Surrogate-model predictions

With ML-predicted HSE06, we obtain for Nb on Zr's site next to interstitial K in monoclinic ZrO2 (remark: shallow levels aren't counted) a +1/0 transition level relative to the CBM (downward) of 1.07 eV.

With ML-HSE06, we obtain for the Be_Sn-Zn_Sn pair in α-SnO (remark: shallow levels aren't counted) a 0/-1 level below the conduction band minimum of 0.22 eV.

With surrogate HSE06, we obtain for a C_i interstitial next to a cobalt interstitial in wurtzite GaN [P63mc] (remark: shallow levels aren't counted) a depth of the +3/+2 level below the CBM of 2.41 eV.

Calculations on Ga on the Ge site paired with an O interstitial in rutile GeO2 with ML-predicted HSE06 (remark: shallow levels aren't counted) yield a depth of the 0/-1 level below the CBM of 2.18 eV.

With ML-HSE06, we obtain for the nearest-neighbour pair of the Hf_W substitutional defect and the H_i defect in bulk 2H-WS2 (remark: shallow levels aren't counted) a transition level below conduction band (0/-1) of 1.45 eV.

Calculations on a nearest-neighbor pair of interstitial fluorine and a S_O substitution in cubic Sc2O3 [Ia-3] with estimated HSE06 (remark: shallow levels aren't counted) yield a depth of the +1/-1 level below the CBM of 3 eV.

With surrogate HSE06, we obtain for an As atom occupying a N site next to substitutional Te on the N sublattice in w-AlN (remark: shallow levels aren't counted) a +4/+3 transition level relative to the CBM (downward) of 5.58 eV.

Calculations on a B_In substitution next to an Y_In substitution in bixbyite In2O3 [Ia-3] with ML-predicted HSE06 (remark: shallow levels aren't counted) yield a depth of the +1/0 level below the CBM of 1.85 eV.